Task: estimate the ML-r2SCAN+rVV10 result for BaNdAuSe3 (Cmcm, No. 63).
Answer: hole mass 0.66 m_e

Task: estimate the ML-r2SCAN+rVV10 result for CeBi2O4Se (P4/mmm).
Answer: hole mass 0.74 m_e